glassy In22.6Zn13.7Ga6.4O57.3 by ML-r²SCAN (remark: a learned potential made the glass) => dielectric constant κ (static) 14.7
glassy Ti24.4Nb7.7O67.9 by ML-r²SCAN (remark: a learned potential made the glass) => dielectric constant κ (static) 30.7
glassy Ga10.2Ti9.8Ge7.7Si7.4O65 by ML-r²SCAN (remark: a learned potential made the glass) => dielectric constant κ (static) 9.7
glassy Si20.4Lu13.1Ca2.9O63.5 by ML-r²SCAN (remark: a learned potential made the glass) => dielectric constant κ (static) 8.2
amorphous Si80Fe20 oxide by ML-r²SCAN (remark: a learned potential made the glass) => dielectric constant κ (static) 4.60
amorphous Hf41Zr33Si26 oxide by ML-r²SCAN (remark: a learned potential made the glass) => dielectric constant κ (static) 15.1
glassy Si18.9Zr18.9O35.5N26.7 by ML-r²SCAN (remark: a learned potential made the glass) => dielectric constant κ (static) 15.7
glassy Si19.2Al14.8La2.2O63.8 by ML-r²SCAN (remark: a learned potential made the glass) => dielectric constant κ (static) 6.41
glassy Hf13Ti11Si9.3O66.7 by ML-r²SCAN (remark: a learned potential made the glass) => dielectric constant κ (static) 14.5
amorphous Si90B10 oxynitride with 95% N by ML-r²SCAN (remark: a learned potential made the glass) => dielectric constant κ (static) 8.2
glassy Si32.4Ca1.4O66.2 by ML-r²SCAN (remark: a learned potential made the glass) => dielectric constant κ (static) 4.16
amorphous Ta44Al39Hf17 oxide by ML-r²SCAN (remark: a learned potential made the glass) => dielectric constant κ (static) 14.0